Estimates for ideal, clean interfaces

We ran ML-r2SCAN+rVV10 on P-62m TaN(10-11) on Fdd2 Sr3P4(010) (remark: this method failed a lab check: work of separation) and found that its work of separation is 1.73 J m-2.
When Fm-3m Co2MnGe(110) on P4/mbm V3B2(201) is calculated with ML-r2SCAN+rVV10, the work of separation is 5.19 J m-2.
We ran ML-r2SCAN+rVV10 on tetragonal ZrSiO₄ (100) with a tetragonal SrGa₄ (103) overlayer (remark: this method failed a lab check: work of separation) and found that its work of separation is 0.74 J m-2.
When tetragonal TiSb₂ (112) with a cubic ZrW₂ (111) overlayer is calculated with ML-r2SCAN+rVV10, the work of separation is 4.1 J m-2.
We ran ML-r2SCAN+rVV10 on tetragonal WSi₂ (110) with a hexagonal TaSi₂ (101̄1) overlayer and found that its work of separation is 3.49 J m-2.
When tetragonal RbAlF₄ (001) with a trigonal GeO₂ (101̄1) overlayer is calculated with ML-r2SCAN+rVV10, the work of separation is 0.19 J m-2.
We ran ML-r2SCAN+rVV10 on tetragonal Ag₄SiO₄ (101) with a hexagonal TaB₂ (101̄1) overlayer (remark: this method failed a lab check: work of separation) and found that its work of separation is 2.02 J m-2.
When cubic TmN (100) with an orthorhombic Nb₂C (100) overlayer is calculated with ML-r2SCAN+rVV10 (remark: this method failed a lab check: work of separation), the work of separation is 2.69 J m-2.
When cubic NbRh₃ (100) with a cubic Pt (110) overlayer is calculated with ML-r2SCAN+rVV10, the work of separation is 5.67 J m-2.
When I4/mcm Ni2B(101) on Cmcm Nb2B3(010) is calculated with ML-r2SCAN+rVV10, the work of separation is 4.92 J m-2.
When cubic Rb₂PtCl₆ (111) with a tetragonal HfO₂ (101) overlayer is calculated with ML-r2SCAN+rVV10, the work of separation is 0.52 J m-2.
We ran ML-r2SCAN+rVV10 on an Ir (001)/Ta-terminated CuAl2-structured Ta₂B (001) stack (remark: this method has passed no lab check, and failed one on pairs that react) and found that its work of separation is 6.57 J m-2.
When cubic SrTe (100) with an orthorhombic Pb₃O₄ (100) overlayer is calculated with ML-r2SCAN+rVV10, the work of separation is 0.7 J m-2.
We ran ML-r2SCAN+rVV10 on hexagonal YSi₂ (112̄0) with a cubic V₃Sb (111) overlayer and found that its work of separation is 3.3 J m-2.
We ran ML-r2SCAN+rVV10 on cubic V₃Si (100) with a hexagonal NbSi₂ (101̄1) overlayer and found that its work of separation is 4.32 J m-2.
We ran ML-r2SCAN+rVV10 on rhombohedral CuRhO₂ (011̄2) with a cubic PrCd (100) overlayer (remark: this method failed a lab check: work of separation) and found that its work of separation is 3.78 J m-2.
We ran ML-r2SCAN+rVV10 on tetragonal TiAl₃ (112) with a hexagonal Ta₃AlC₂ (0001) overlayer and found that its work of separation is 4.25 J m-2.
We ran ML-r2SCAN+rVV10 on Zr(0001) on Mo2N(101) (anti-anatase structure) (remark: this method has passed no lab check, and failed one on pairs that react) and found that its work of separation is 4.76 J m-2.
When cubic GaN (100) with an orthorhombic Mg₂PN₃ (100) overlayer is calculated with ML-r2SCAN+rVV10, the work of separation is 1.78 J m-2.
We ran ML-r2SCAN+rVV10 on cubic Nb (100) with a cubic RhSi (100) overlayer and found that its work of separation is 4.16 J m-2.
When P42/nmc ZrO2(100) on P42/mmc PtS(101) is calculated with ML-r2SCAN+rVV10, the work of separation is 0.76 J m-2.
We ran ML-r2SCAN+rVV10 on cubic BP (111)B with a rhombohedral Sb₂Te₂Se (0001) overlayer and found that its work of separation is 0.36 J m-2.
We ran ML-r2SCAN+rVV10 on trigonal Ag₂F (011̄1) with a cubic YH₂ (111) overlayer and found that its work of separation is 2.5 J m-2.
We ran ML-r2SCAN+rVV10 on cubic PbF₂ (111) with a cubic Cr (100) overlayer (remark: this method failed a lab check: work of separation) and found that its work of separation is 1.07 J m-2.